Machine-learning estimates, not calculations

When a W(100) [Im-3m]/hexagonal Ti2GaC(0001) stack is calculated with estimated r²SCAN+rVV10, the work of separation per unit area is 4.8 J/m².
When an orthorhombic Ni3B(010)/rhombohedral Fe2O3(0001) stack is calculated with estimated r²SCAN+rVV10 (remark: this method failed a lab check: work of separation), the work of separation per unit area is 3.04 J/m².
When a cubic LaB6(111)/cubic ThGe(100) stack is calculated with estimated r²SCAN+rVV10, the work of separation per unit area is 1.58 J/m².
When I4/mmm WSi2(001) on P63/mmc V2AlC(0001) is calculated with estimated r²SCAN+rVV10, the work of separation per unit area is 4.86 J/m².
We ran estimated r²SCAN+rVV10 on a cubic Co2MnGa(100)/orthorhombic BaH2(001) stack (remark: this method failed a lab check: work of separation) and found that its work of separation per unit area is 1.73 J/m².
When an orthorhombic ZrGe2(010)/cubic BeTe(110) stack is calculated with estimated r²SCAN+rVV10 (remark: this method failed a lab check: work of separation), the work of separation per unit area is 1.15 J/m².
When a cubic TiW(110) [bcc (110)]/tetragonal MnIr(112) stack is calculated with estimated r²SCAN+rVV10, the work of separation per unit area is 4.66 J/m².
When P-3c1 Mg4Nb2O9(0001) on P63mc CdSe(0001)A is calculated with estimated r²SCAN+rVV10, the work of separation per unit area is 0.75 J/m².
We ran estimated r²SCAN+rVV10 on a cubic PrH2(110)/monoclinic Nb2Se3(10-1) stack and found that its work of separation per unit area is 1.31 J/m².
When Fm-3m SnTe(100) on Pna21 CdP2(010) is calculated with estimated r²SCAN+rVV10, the work of separation per unit area is 0.55 J/m².
When a hexagonal La(0001)/orthorhombic ZrGe(110) stack is calculated with estimated r²SCAN+rVV10, the work of separation per unit area is 2.25 J/m².
When a monoclinic TaTe2(20-1)/orthorhombic PbO(100) stack is calculated with estimated r²SCAN+rVV10 (remark: this method failed a lab check: work of separation), the work of separation per unit area is 0.33 J/m².
When a cubic Pd3Sn(100)/tetragonal InGaSb2(001) [zincblende (100)] stack is calculated with estimated r²SCAN+rVV10 (remark: this method failed a lab check: work of separation), the work of separation per unit area is 2.47 J/m².
We ran estimated r²SCAN+rVV10 on a hexagonal WC(11-20)/cubic Li(110) stack and found that its work of separation per unit area is 2.55 J/m².
We ran estimated r²SCAN+rVV10 on a hexagonal ZrTe(10-11)/trigonal BaSb2O6(10-12) stack (remark: this method failed a lab check: work of separation) and found that its work of separation per unit area is 2.56 J/m².
We ran estimated r²SCAN+rVV10 on a tetragonal HfH2(112)/orthorhombic NiSi(011) stack and found that its work of separation per unit area is 3.21 J/m².
We ran estimated r²SCAN+rVV10 on a cubic MgAu(110)/rhombohedral KNdTe2(10-11) stack (remark: this method failed a lab check: work of separation) and found that its work of separation per unit area is 0.54 J/m².
When a trigonal TiTe2(0001)/rhombohedral NiTiO3(0001) stack is calculated with estimated r²SCAN+rVV10 (remark: this method failed a lab check: work of separation), the work of separation per unit area is 0.69 J/m².
We ran estimated r²SCAN+rVV10 on the interface between Pb(001) and Re-terminated ReB2(0001) (rhenium diboride structure) (remark: this method has passed no lab check, and failed one on pairs that react) and found that its interface separation energy is 2.41 J/m².
When a cubic BaSe(100)/cubic MgSc2S4(100) stack is calculated with estimated r²SCAN+rVV10, the work of separation per unit area is 0.42 J/m².
When the interface between In(101) and Pd-terminated PdCoO2(0001) (delafossite structure) is calculated with estimated r²SCAN+rVV10 (remark: this method has passed no lab check, and failed one on pairs that react), the interface separation energy is 3.59 J/m².
We ran estimated r²SCAN+rVV10 on a monoclinic TaS3(10-2)/trigonal Sc2C(0001) stack and found that its work of separation per unit area is 3.06 J/m².
When a cubic TbAs(100)/tetragonal WSi2(110) stack is calculated with estimated r²SCAN+rVV10, the work of separation per unit area is 1.89 J/m².
When a cubic Co2FeAl(100)/hexagonal ZrTe(11-20) stack is calculated with estimated r²SCAN+rVV10, the work of separation per unit area is 2.81 J/m².